Machine-learning estimates, not calculations

When the trigonal Ta2C (0001)/high-temperature hexagonal BaAl2O4 (0001) interface is calculated with ML-estimated r²SCAN+rVV10 (remark: this method failed a lab check: work of separation), the work of separation is 2.74 J/m².
When I41/amd Sn(101) on Fm-3m NbC(100) is calculated with ML-estimated r²SCAN+rVV10, the work of separation is 1.11 J/m².
We ran ML-estimated r²SCAN+rVV10 on the anti-ThCr2Si2-type La2BiO2 (103)/tetragonal MoSi2 (001) interface and found that its work of separation is 1.47 J/m².
We ran ML-estimated r²SCAN+rVV10 on the rhombohedral Th3N4 (0001)/orthorhombic YCuS2 (001) interface and found that its work of separation is 0.85 J/m².
We ran ML-estimated r²SCAN+rVV10 on Im-3m Li(110) on P63/mmc ScAl3C3(0001) (remark: this method failed a lab check: work of separation) and found that its work of separation is 1.82 J/m².
When I4/mcm Pt3Ge(101) on Fd-3m Ge(100) is calculated with ML-estimated r²SCAN+rVV10 (remark: this method failed a lab check: work of separation), the work of separation is 2.45 J/m².
We ran ML-estimated r²SCAN+rVV10 on Pm-3m TmIn3(110) on Im-3m K(110) and found that its work of separation is 0.95 J/m².
When the tetragonal PtS (001)/cubic LiCl (100) interface is calculated with ML-estimated r²SCAN+rVV10, the work of separation is 0.29 J/m².
We ran ML-estimated r²SCAN+rVV10 on the cubic Fe3O4 (111)/MAX-phase V2GaC (0001) interface and found that its work of separation is 3.98 J/m².
We ran ML-estimated r²SCAN+rVV10 on the orthorhombic PtGe2 (110)/monoclinic Nb2Se (001) interface and found that its work of separation is 1.11 J/m².
When the bcc Cr (111)/CsCl-type TiTc (100) interface is calculated with ML-estimated r²SCAN+rVV10, the work of separation is 5.25 J/m².
We ran ML-estimated r²SCAN+rVV10 on the B2 ThTe (100)/tetragonal FeGa3 (001) interface (remark: this method failed a lab check: work of separation) and found that its work of separation is 3.39 J/m².